Properties predicted by machine learning (not first-principles results).

[ML-r2SCAN with HSE06 band edges] Ca2Ta2O7 (calcium tantalum oxide) (C2/m), interstitial O (O_i) (remark: further charges may be stable): trap level E_t − E_v (1+/0) = 0.99 eV
[an ML model of a dielectric-dependent hybrid + spin-orbit coupling] interface of β-Al0.5In0.25Ga1.25O3 with β-Al0.75In0.25GaO3, (−201) orientation, at the in-plane lattice constant of β-AlIn0.5Ga0.5O3 (remark: this method failed a lab check): valence band discontinuity ΔE_v (positive if higher in β-Al0.5In0.25Ga1.25O3) = 0.11 eV